Properties predicted by machine learning for real and hypothetical materials (not calculations):

[ML-r²SCAN with HSE06 band edges] VIr/Si(111) contact, with segregated Ba (remark: this method failed a lab check): Schottky barrier to the conduction band = 0.47 eV
[ML-r²SCAN with HSE06 band edges] La3Se4/O-terminated diamond(110) contact (remark: this method failed a lab check): Schottky barrier to the conduction band = 3.12 eV
[ML-r²SCAN with HSE06 band edges] NbIr/Si(110) contact (remark: this method failed a lab check): Schottky barrier to the conduction band = 0.53 eV
[ML-r²SCAN with HSE06 band edges] Zr6FeAl2/β-Ga2O3(-201) contact (remark: this method failed a lab check): Schottky barrier to the conduction band = -0.28 eV
[ML-r²SCAN with HSE06 band edges] TaNi2Ga/Ge(111) contact (remark: this method failed a lab check): Schottky barrier to the conduction band = 0.54 eV
[ML-r²SCAN with HSE06 band edges] RhTe/AlN(10-10) contact (remark: this method failed a lab check): Schottky barrier to the conduction band = 3.13 eV
[ML-r²SCAN with HSE06 band edges] Nb6C5 on InAs(001) (remark: this method failed a lab check): Schottky barrier to the conduction band = -0.49 eV
[ML-r²SCAN with HSE06 band edges] V3Pd/BeTe(001) contact (remark: this method failed a lab check): Schottky barrier to the conduction band = 2.08 eV
[ML-r²SCAN with HSE06 band edges] CrCo2Ga/ZnTe(001) contact (remark: this method failed a lab check): Schottky barrier to the conduction band = 1.31 eV
[ML-r²SCAN with HSE06 band edges] Ti2AlN/GaN(10-10) contact (remark: this method failed a lab check): Schottky barrier to the conduction band = 0.62 eV
[ML-r²SCAN with HSE06 band edges] Ni3Si/In2AsP(110) contact (remark: this method failed a lab check): Schottky barrier to the conduction band = -0.11 eV
[ML-r²SCAN with HSE06 band edges] ScCo/α-Ga2O3(0001) contact (remark: this method failed a lab check): Schottky barrier to the conduction band = -0.09 eV
[ML-r²SCAN with HSE06 band edges] Mo3Ge/InAlP2(001) contact (remark: this method failed a lab check): Schottky barrier to the conduction band = 1.04 eV
[ML-r²SCAN with HSE06 band edges] LaRh2/3C-SiC(110) contact (remark: this method failed a lab check): Schottky barrier to the conduction band = 0.72 eV
[ML-r²SCAN with HSE06 band edges] YZn on β-Ga2O3(001) (remark: this method failed a lab check): Schottky barrier to the conduction band = -0.10 eV
[ML-r²SCAN with HSE06 band edges] HfPd3/InGaP2(001) contact (remark: this method failed a lab check): Schottky barrier to the conduction band = 0.85 eV